Quick answer: Mn0.9Ni0.1C2S2N2 has a room-temperature ML-estimated band gap of 3.46 eV.

Quick answer: NaAg3TiTe4 has a room-temperature ML-estimated band gap of 1.35 eV.

Quick answer: Y2Se3 has a room-temperature ML-estimated Debye temperature Θ_D of 233 K.

Quick answer: La3Mn2B2N3 has a room-temperature ML-estimated Debye temperature Θ_D of 400 K.